These calculated values have been blurred a little, so none is exact.

[approximate DFT (r2SCAN)] The binding energy of the solute-vacancy pair (positive when bound) for Ta migration by the vacancy mechanism in Ti (P63/mmc, hcp, on Ti's site, paired with a vacancy of Ti) is 0.1 eV.
The approximate DFT (r2SCAN) energy on the substitutional site in the first atomic layer of Si relative to the main interface site for a substitutional Se impurity (Ge or Si site) at the Ge-on-Si(110) interface (sheet concentration of 1.59×10¹⁴ atoms/cm²) is about 0.16 eV.
For the Cl interstitial at the interface between Si0.5Ge0.5 and the Si(110) substrate (sheet concentration of 1.19×10¹⁴ atoms/cm²) (remark: the alloy is an ordered stand-in), the approximate DFT (r2SCAN) energy of segregation from the silicon interior to the interface is about -0.14 eV.
Using approximate r2SCAN+rVV10, we find that the unrelaxed W_sep for the Zn(0001)/1L MoTe2 junction is 0.9 J/m².
When B replacing Al adjacent to an Al vacancy in AlN (remark: B_Al–v_Al can rearrange into a lower defect; v_Al can rearrange into a lower defect) is treated with approximate hybrid DFT (HSE06), the complex binding energy for neutral pair from neutral constituents (isolated defects minus complex) is 0.31 eV.
The complex binding energy for (C_O-Ga_Si)^{2-} from C_O^{-} + Ga_Si^{-} (isolated defects minus complex) obtained with approximate PBE0 for C on O's site next to Ga on Si's site in alpha-quartz SiO2 (P3221) (remark: C_O–Ga_Si can rearrange into a lower defect) is about -0.44 eV.
Estimated energy at the N site in the sixth atomic layer of GaN relative to the main interface site for AlN on (0001) GaN with Sb substitution for N at the interface (sheet concentration of 2.85×10¹⁴ atoms/cm²) (approximate DFT (r2SCAN)): about -0.03 eV.
The approximate r2SCAN+rVV10 with HSE06 band edges number for the hole barrier from KCl into Ag3PO4 of Fm-3m KCl(100) on P-43n Ag3PO4(100) is about -2.37 eV.
Approximate HSE06 with spin–orbit coupling puts the hole barrier from In0.1875Al0.8125As into AlP for In0.1875Al0.8125As/AlP on GaAs(001) at about 0.5 eV.
